A fitted model's guesses for known or invented materials (not first-principles results).

* Ru4Fe2Zn5 (P2/m, No. 10): ML-r²SCAN plasma frequency 2.89 eV
* Si4Ni3Bi2P2Ru3 (R3m, No. 160): ML-r²SCAN plasma energy in r2SCAN 3.85 eV
* Y8Fe3Ir7Ru3 (Amm2, No. 38): ML-r²SCAN plasma frequency 2.07 eV
* Ti3Al2Sn (Cmmm, No. 65): ML-r²SCAN plasma energy in r2SCAN 3.62 eV
* MgNiPd3Au5 (P-6, No. 174): ML-r²SCAN plasma frequency 4.55 eV
* Cu3FeS4 (P-43m): ML-r²SCAN plasma frequency 1.88 eV
* Sn6InGa2 (P4/mmm, No. 123): ML-r²SCAN plasma frequency 7.78 eV
* Dy3Sc2GaSn4Mo2 (Imm2, No. 44): ML-r²SCAN plasma frequency 1.77 eV